Estimates, from a fitted model

# ML-estimated lattice constant c [Angstrom]; ML-estimated thermal conductivity λ [W/mK]; ML-estimated characteristic Debye temperature [K]
thulium iridium germanide TmIr2Ge2 (No. 139): 9.80 16 260
silver niobium chloride AgNbCl6 (No. 132): 14.72 0.63 150
Eu-Ti-Al compound EuTiAl (No. 186): 7.47 4.8 270
Fe0.4Mg0.6Sb2O4 (No. 135): 7.17 2.2 300
Li2OsCl4O2 (No. 139): 11.62 1.6 200
BaLi9B15TiO30 (No. 163): 12.86 3.4 560
lanthanum nickel antimonide LaNiSb2 (No. 129): 9.75 11 260
Ca-Sm-Ni compound Ca2SmNi10 (No. 129): 9.74 20 360
lanthanum platinum germanide LaPt2.04Ge1.96 (No. 129): 10.18 15 220
FeS5Sb3 (No. 193): 11.73 1.3 240
dysprosium cobalt bromide Dy2CoBr8 (No. 123): 9.69 0.79 140
vanadium platinum aluminum carbide V3.4Pt0.6AlC2.69 (No. 194): 22.47 15 590
HoSi2Au2 (P4/nmm): 9.77 27 270
Al2BP3O12 (No. 176): 7.98 4.2 580
SrFAg0.32Bi1.68S3 (No. 129): 18.58 0.69 220
Nd-La-Sn compound NdLa4Sn8 (No. 139): 14.63 7.9 220